Estimates, from a fitted model

Columns: ML-estimated room-temperature thermal conductivity [W m⁻¹ K⁻¹]; ML-estimated point of fusion [kelvin]; ML-estimated enthalpy of formation from the elements [eV/atom]
In0.05Ga0.95AgS2 = 1.1 1235 -0.63
Li0.56Ag0.44InSe2 = 1.2 1135 -0.73
Sr2GeS4 = 1.3 1500 -1.6
rubidium bismuth sulfide RbBiS = 2.1 890 -0.76
copper zinc chromium selenide Cu0.66Zn0.34Cr2Se4 = 2.3 1397 -0.67
potassium cerium telluride KCeTe2 = 1.4 1484 -1.7
potassium rhodium sulfide KRhS2 = 4.5 1371 -0.9
potassium silver telluride KAg9Te5 = 0.21 1099 -0.23